A fitted model's guesses (not calculations).

According to ML-r²SCAN+rVV10, the (001) face of Ca₃InAs₃ (space group Pnma) has an E_vac − E_VBM of 3.09 eV.
At the ML-r2SCAN meta-GGA level, the (221̄) face of C₁₆H₆S₆ (space group C2/c) shows an E_vac − E_VBM of 5.21 eV.
According to ML-r2SCAN meta-GGA, the (211) face of Bi₂Th₂O₇ (space group Fd3̄m) has an E_vac − E_VBM of 4.73 eV.
At the ML-r2SCAN meta-GGA level, the (210) face of Ba₂CuVO₆ (space group Fm3̄m) shows an E_vac − E_VBM of 5.02 eV.
According to ML-r2SCAN meta-GGA, the (110) face of Cu₄B₆O₁₂S (space group I4̄3m) has an E_vac − E_VBM of 6.51 eV.
According to ML-r²SCAN+rVV10, the (001) surface of ZnLi(HInO4)(InO4)·2H2O (space group P21) has an E_vac − E_VBM of 6.41 eV.
At the ML-r2SCAN meta-GGA level, the (11-20) surface of NaY6Zr2N9 (space group P312) shows an E_vac − E_VBM of 3.26 eV.
At the ML-r²SCAN+U+rVV10 level, the (001) face of HfO(SeO₄) (space group P4/n) shows an E_vac − E_VBM of 9.06 eV.